Rough figures, taken from calculations and perturbed at random.

System: V_Mo-mediated Ag_Mo diffusion in Mo (Im-3m, No. 229, bcc); functional: approximate DFT (r2SCAN); binding energy between a solute atom and a vacancy (positive if favourable): about 0.53 eV.
This section concerns a WSeS/ZrSSe van der Waals heterostructure (remark: this method failed a lab check: barrier for holes), whose Ev(ZrSSe) - Ev(WSeS) in approximate r²SCAN+rVV10 with HSE06 band edges is -0.42 eV.
The φBn that approximate r²SCAN+rVV10 with HSE06 band edges assigns to a Cr(111) [Im-3m] contact to Al2O3(0001) [R-3c] (remark: this method failed a lab check: a barrier's change between two metals on one substrate) is about 3.10 eV.
Note that the approximate DFT (r2SCAN) binding energy between a solute atom and a vacancy (positive if favourable) for V_Rh-mediated Zn_Rh diffusion in Rh (Fm-3m, No. 225, fcc) is 0.1 eV.
[approximate DFT (r2SCAN)] The Eb for Sc_Hf′ + Ti_Hf^{×} → (Sc_Hf–Ti_Hf)′ (> 0 is attractive) for Ti_Hf–Sc_Hf in monoclinic HfO2 (P21/c, No. 14) is 0.37 eV.
Note that the approximate HSE06 with spin–orbit coupling Ec(Si0.375Ge0.625) - Ec(Si) for the Si/SiGe (62.5% Ge) interface on Si(001) is about 0.2 eV.
For Si on Y's site next to interstitial H in cubic Y2O3 (Ia-3), we find the approximate hybrid DFT (HSE06) Eb for neutral pair from neutral constituents (> 0 is attractive) to be 3.69 eV.
Next is Mg_Al–Mg_Al in θ-Al2O3 (C2/m, No. 12), where approximate PBE0 puts the Eb for Mg_Al^{×} + Mg_Al^{×} → (Mg_Al–Mg_Al)^{×} (> 0 is attractive) at about 0.12 eV.
Approximate hybrid DFT (HSE06) | V_O–C_O in β-Ga2O3 (C2/m, No. 12) (remark: the host may rearrange around C_O–v_O(+4)) | metastable trap depth Ec − Et (+4/+3) | about 2.0 eV
